A fitted model's guesses for known or invented materials (not first-principles results)

We ran ML-r2SCAN+rVV10 on amorphous Al₃₂Ge₃₁Se₃₇ (remark: a learned potential made the glass) and found that its mass per unit volume is 4.2 g cm⁻³.

When NiTe₂O₅ (space group Pnma, no. 62) is calculated with ML-r2SCAN, the average electron effective mass is 2.0 m0.

We ran ML-r2SCAN+rVV10 on SrPd₅(101̄0) grown on cubic ZnS(110) (remark: this method failed a lab check) and found that its work of separation is 1.5 J/m^2.

We ran ML-r2SCAN+rVV10 on the Co(101̄0)/ML MoSi₂N₄ junction and found that its work of adhesion W_adh for rigid separation is 0.6 J/m^2.

We ran ML-r2SCAN on Ac₄Sc₃GeSb₃Te₃ (space group P2/m, no. 10) and found that its shear modulus is 32 GPa.

When the a-ZrO₂/SrHf interface is calculated with ML-r2SCAN (remark: a learned potential made the glass; this method failed a lab check), the gate electrode EWF is 3.6 eV.

When La₂AlNi₉ (space group Immm, no. 71) is calculated with ML-r2SCAN, the shear modulus is 57 GPa.

When a neutral vacancy on the Ca sublattice in Ca₂LaNbO₆ (space group R3, no. 146) (Ca-rich) is calculated with ML-r2SCAN, the E_f is 9.0 eV.

When Zn vacancy (V_Zn) diffusion in ZnGeN₂ (space group Pna2₁, no. 33) (ion charge: 2, path: the easiest) is calculated with ML-HSE06 on a learned potential's paths, the diffusion energy barrier is 1.2 eV.

When the (031) surface of Rb3NaS2 (space group Ibam) is calculated with ML-r2SCAN, the surface formation energy is 0.3 J/m^2.

We ran ML-r2SCAN, over all directions on Ca₄YAsS₄ (space group Immm, no. 71) and found that its average electron effective mass is 0.4 m0.

We ran ML-r2SCAN on the a-ZrO₂/crystalline HfTa interface (remark: a learned potential made the glass) and found that its work of adhesion Wad for rigid separation is 4.2 J/m^2.

We ran an ML model of a dielectric-dependent hybrid with spin–orbit coupling on the La₀.₅Bi₀.₅Ga₀.₅Y₀.₅O₃/BaZrO₃ interface on BaSn₀.₅Ti₀.₅O₃(001) (remark: this method failed a lab check) and found that its electron barrier from La₀.₅Bi₀.₅Ga₀.₅Y₀.₅O₃ into BaZrO₃ is 0.2 eV.

When the Cd(0001)/ML BiOBr junction is calculated with ML-r2SCAN+rVV10 with HSE06 band edges (remark: this method failed a lab check), the Schottky barrier to the conduction band is -0.4 eV.

When amorphous Ge₄₀Se₂₆Si₇Te₂₇ is calculated with an ML model of a learned potential, the density (d) is 4.8 g cm⁻³.

We ran ML-r2SCAN+rVV10 on Fe₃O₄(100) grown on hexagonal Si₃N₄(101̄0) (remark: this method failed a lab check) and found that its work of separation is 2.6 J/m^2.

We ran ML-r2SCAN+rVV10 on the Ca₃TeSe₂(011̄4) surface (space group P3m1, no. 156) and found that its surface formation energy is 0.5 J/m^2.

We ran ML-r2SCAN on BaSi deposited on AlN(0001) and found that its interfacial energy is 1.7 J/m^2.

When V on Zn's site in ZnCd3Te4 (space group P-43m) is calculated with ML-r2SCAN with HSE06 band edges (remark: further charges may be stable), the E(0/-1) - E_VBM is 2.0 eV.

We ran ML-HSE06 on amorphous Ga₇₄Si₁₀Te₁₆ (remark: a learned potential made the glass) and found that its estimated Eg excluding tail states is 1.7 eV.

We ran ML-r2SCAN on Ir deposited on AlSb(001) and found that its interfacial energy is -0.3 J/m^2.

We ran ML-r2SCAN with HSE06 band edges on a Sb-for-Sn substitution in ZnSnO₃ (space group R3̄, no. 148) (remark: further charges may be stable) and found that its E(+1/0) - E_VBM is 3.3 eV.

We ran ML-r2SCAN+rVV10 on monolayer PtTe2 on Pb(111) and found that its work of adhesion W_adh for rigid separation is 0.5 J/m^2.

When Hf₁₄U₃B₁₆N₁₁ (space group R3m, no. 160) is calculated with ML-r2SCAN, the ΔEf is -1.4 eV atom⁻¹.

When the V₅Ge₆(101) surface (space group Pmma, no. 51) is calculated with ML-r2SCAN, the work function is 4.5 eV.

When the W₅Si₃(101) (W5Si3 structure)/Pd(111) interface is calculated with ML-r2SCAN+rVV10 (remark: this method failed a lab check), the work of separation is 4.5 J/m^2.

We ran ML-r2SCAN on the Sc₄ZrN₂(101̄0) surface (space group P3m1, no. 156) and found that its work function is 3.3 eV.

When Pd(110) on CaTiO₃(001) is calculated with ML-r2SCAN+rVV10 with HSE06 band edges (remark: this method failed a lab check), the Schottky barrier to the conduction band is 0.8 eV.

We ran ML-r2SCAN+rVV10 on TaRu(101) grown on WC(101̄0) (remark: this method failed a lab check) and found that its work of separation is 5.5 J/m^2.

When the LaInO₃(100) (orthorhombic perovskite structure)/Cd(0001) interface is calculated with ML-r2SCAN+rVV10 with HSE06 band edges, the Schottky barrier to the conduction band is 1.3 eV.

When Sc₄AlO₃ (space group Pm3̄m, no. 221) is calculated with ML-HSE06, the estimated energy gap is 0.0 eV.

We ran ML-r2SCAN on ZnScCrS₄ (space group Imma, no. 74) (at 300 K) and found that its kL (no isotope scattering) is 12 W/m-K.